# Properties predicted by machine learning for known or invented materials

Ba3InO4Br (space group I4/mcm); ML-r2SCAN and r2SCAN+rVV10; static dielectric constant 23.6
Cd3 Ge1 S9 Ti2 (space group Pbcn, No. 60); ML-r2SCAN meta-GGA; static dielectric constant 21.9
Co1 F6 Pu1 (space group P-1, No. 2); ML-r2SCAN+U and HSE06; static dielectric constant 6.9
Ag3 Hf1 Se8 Y3 (space group P6_3cm, No. 185); ML-r2SCAN and r2SCAN+rVV10; static dielectric constant 15.4
Al1 Cu1 O4 Sn1 (space group I-4, No. 82); ML-r2SCANh; static dielectric constant 8.2
Hg1 Te4 Zn3 (space group I-42m, No. 121); ML-HSEsol; static dielectric constant 11.5
N5 Sc1 (space group P2_1/m, No. 11); ML-r2SCAN meta-GGA; static dielectric constant 11.2
Br3 Gd3 O6 W1 (space group P6_3/m, No. 176); ML-r2SCAN meta-GGA; static dielectric constant 17.5
Ba4 C2 Cu1 Li1 O10 (space group I-42m, No. 121); ML-r2SCAN meta-GGA; static dielectric constant 15.4
F6 Mg1 Pb1 Sr1 (space group P4_2/mnm, No. 136); ML-r2SCAN+U and HSE06; static dielectric constant 13.0
AmAu2CrS4 (space group Pmc21); ML-r2SCANh; static dielectric constant 13.0
SiP2 (silicon diphosphide) (space group Pnma, No. 62); ML-r2SCAN and r2SCAN+rVV10; static dielectric constant 9.1